Values estimated by a neural network for materials that may not exist (not simulated directly)

[ML-r2SCAN+rVV10] amorphous bismuth indium oxide (Bi0.63In0.37O1.5) (remark: a learned potential made the glass): density = 7.8 g/cm³
[ML-RPBE] (11-21) LaPtTl surface (space group P-62m, #189): adsorption energy of N by RPBE = 0.0 eV
[ML-hybrid DFT (HSE06)] ZnGeAs2 (space group I-42d, #122), Al_Zn defect (remark: further charges may be stable): transition level above valence band (+1/0) = 1.1 eV
[ML-r2SCAN+rVV10 with HSE06 band edges] monolayer SnO on Sb(01-12) (remark: this method failed a lab check): electron barrier = 1.9 eV
[an ML model of a dielectric-dependent hybrid with spin–orbit coupling] β-(AlxGa1−x)2O3 (x = 0.25)/β-(AlxIn1−x)2O3 (x = 0.75) interface (substrate: β-Al0.25Ga1.75O3(−201)) (remark: this method failed a lab check): hole barrier from the first layer into the second = 0.0 eV
[ML-r2SCAN with HSE06 band edges] Ga2O3 (space group C2/m, #12), Cu_Ga defect, in the growth environment that most promotes this defect (remark: further charges may be stable): formation energy with Fermi level in mid gap = 1.1 eV
[ML-DFT (r2SCAN)] (10-1) MoGeSn surface (space group C2/m, #12): surface energy = 1.1 J/m2
[ML-r2SCAN+rVV10 with HSE06 band edges] I4/mmm Ba2ZnN2(110) on I-42d CuInSe2(110): valence offset (film less substrate) = -0.3 eV